Values estimated by a neural network for materials that may not exist (not first-principles results)

formula & functional & remark & estimated Tauc gap [eV] \\
\hline
La–Hf–O–N glass (23.4 at.% La, 14.3 at.% Hf, 59.1 at.% O and 3.1 at.% N) & ML-r²SCAN with HSE06's shift & a learned potential made the glass; this method failed a lab check & 4.32 \\
Ta–P–O–N glass (21.1 at.% Ta, 9.5 at.% P, 54.8 at.% O and 14.6 at.% N) & ML-r²SCAN with HSE06's shift & a learned potential made the glass; this method failed a lab check & 3.81 \\
P–Hf–O–N glass (25.7 at.% P, 5.6 at.% Hf, 54.9 at.% O and 13.7 at.% N) & ML-r²SCAN with HSE06's shift & a learned potential made the glass; this method failed a lab check & 5.32 \\
SiAsSe glass (atomic ratio Si:As:Se = 34:31:35) & ML-r²SCAN with HSE06's shift & a learned potential made the glass; this method failed a lab check & 1.77 \\
Hf–B–P–O glass (21.1 at.% Hf, 6.7 at.% B, 5.7 at.% P and 66.5 at.% O) & ML-r²SCAN with HSE06's shift & a learned potential made the glass; this method failed a lab check & 5.84 \\
amorphous Sb19In74Te7 & ML-r²SCAN with HSE06's shift & a learned potential made the glass; this method failed a lab check & 0.44 \\
Si–Pb–Ca–O–N glass (24.6 at.% Si, 13.8 at.% Pb, 10.8 at.% Ca, 5.1 at.% O and 45.8 at.% N) & ML-r²SCAN with HSE06's shift & a learned potential made the glass; this method failed a lab check & 2.99 \\
Hf–Nb–Ti–O glass (18.2 at.% Hf, 11.3 at.% Nb, 1.9 at.% Ti and 68.6 at.% O) & ML-r²SCAN with HSE06's shift & a learned potential made the glass; this method failed a lab check & 4.29 \\